A fitted model's guesses for materials that may not exist (not simulated directly):

* Li6NiBr8 (space group Fm-3m, No. 225): ML-r2SCAN meta-GGA (remark: without LO-TO splitting) maximum zone-center phonon frequency (no LO-TO splitting) 307 1/cm